Estimated by a model fitted to DFT

surrogate r2SCAN+rVV10 run on film of ThCu2P2(0001) on KDyS2(0001) finished: interfacial work of separation = 0.4 J/m²
surrogate r2SCAN+rVV10 run on film of SrHg(100) on BaSnO3(100) (remark: this method failed a lab check: work of separation) finished: interfacial work of separation = 3.2 J/m²
surrogate r2SCAN+rVV10 run on film of KO(110) on BeTe(110) finished: interfacial work of separation = 0.3 J/m²
surrogate r2SCAN+rVV10 run on film of Ag(100) on Ti2GaN(10-11) finished: interfacial work of separation = 2 J/m²
surrogate r2SCAN+rVV10 run on film of Cu(111) on Hf2Ge(101) finished: interfacial work of separation = 3.2 J/m²
surrogate r2SCAN+rVV10 run on film of Ti3InN(111) on Ta2Si(211) finished: interfacial work of separation = 4.1 J/m²
surrogate r2SCAN+rVV10 run on film of BaAgSb(10-10) on hexagonal MoTe2(0001) finished: interfacial work of separation = 0.5 J/m²
surrogate r2SCAN+rVV10 run on film of PrB6(111) on NiB(010) finished: interfacial work of separation = 2 J/m²
surrogate r2SCAN+rVV10 run on film of FePt(100) on Ru5Si3(110) finished: interfacial work of separation = 4.3 J/m²
surrogate r2SCAN+rVV10 run on film of Fe2B(211) on YSe(100) finished: interfacial work of separation = 1.9 J/m²
surrogate r2SCAN+rVV10 run on film of TaC(100) on Ru4Si3(001) finished: interfacial work of separation = 3.1 J/m²
surrogate r2SCAN+rVV10 run on film of Ba3V2O8(0001) on BaSnO3(100) finished: interfacial work of separation = 0.8 J/m²
surrogate r2SCAN+rVV10 run on film of DyH2(111) on TbMg(111) finished: interfacial work of separation = 1.4 J/m²
surrogate r2SCAN+rVV10 run on film of Nb3Si(110) on SrO2(001) (remark: this method failed a lab check: work of separation) finished: interfacial work of separation = 7.4 J/m²
surrogate r2SCAN+rVV10 run on film of PtCoO2(11-20) on TeO2(101) (remark: this method failed a lab check: work of separation) finished: interfacial work of separation = 1.4 J/m²
surrogate r2SCAN+rVV10 run on film of CoPt(101) on CdGeAs2(110) (remark: this method failed a lab check: work of separation) finished: interfacial work of separation = 2.1 J/m²
surrogate r2SCAN+rVV10 run on film of TaSi2(10-10) on MgAu(110) finished: interfacial work of separation = 2.2 J/m²
surrogate r2SCAN+rVV10 run on film of Pr2O2S(0001) on AgLaOS(001) finished: interfacial work of separation = 0.8 J/m²
surrogate r2SCAN+rVV10 run on Pm-3m LaPb3(110) on F-43m TiPtGe(110) (remark: this method failed a lab check: work of separation) finished: interfacial work of separation = 2 J/m²
surrogate r2SCAN+rVV10 run on film of DyH2(110) on Sc2S3(001) (remark: this method failed a lab check: work of separation) finished: interfacial work of separation = 1.4 J/m²
surrogate r2SCAN+rVV10 run on film of Mo2N(100) on K(110) finished: interfacial work of separation = 0.9 J/m²
surrogate r2SCAN+rVV10 run on film of Pt(111) on TiSe(10-10) finished: interfacial work of separation = 3.4 J/m²
surrogate r2SCAN+rVV10 run on Fm-3m YSb(100) on R-3m RbNdS2(10-14) (remark: this method failed a lab check: work of separation) finished: interfacial work of separation = 0.9 J/m²
surrogate r2SCAN+rVV10 run on P63/mmc InGaO3(0001) on Pnma SrZnO2(100) finished: interfacial work of separation = 1.4 J/m²
surrogate r2SCAN+rVV10 run on P4/nmm LaSF(001) on Pm-3m Ca3SnO(110) finished: interfacial work of separation = 0.8 J/m²
surrogate r2SCAN+rVV10 run on film of InGaO3(11-20) on SrS(100) finished: interfacial work of separation = 1.7 J/m²
surrogate r2SCAN+rVV10 run on film of Nb4AlC3(0001) on LuRh2(111) finished: interfacial work of separation = 5.3 J/m²
surrogate r2SCAN+rVV10 run on film of Tm(10-11) on MoC(10-11) finished: interfacial work of separation = 3.6 J/m²
surrogate r2SCAN+rVV10 run on Fm-3m Co(100) on Pm-3m NdHg(110) finished: interfacial work of separation = 2.9 J/m²
surrogate r2SCAN+rVV10 run on film of RuAl(100) on Ru5Si3(010) finished: interfacial work of separation = 5.2 J/m²
surrogate r2SCAN+rVV10 run on film of ErAs(100) on AuSn(10-11) finished: interfacial work of separation = 1.3 J/m²
surrogate r2SCAN+rVV10 run on film of YPt3(100) on Te2SO7(010) (remark: this method failed a lab check: work of separation) finished: interfacial work of separation = 0.8 J/m²